ML-r²SCAN shifted to the HSE06 gap+SOC predicts that K6Rb2SnBi8Pb3S24 (P-1) has a n(589 nm) of 3.36.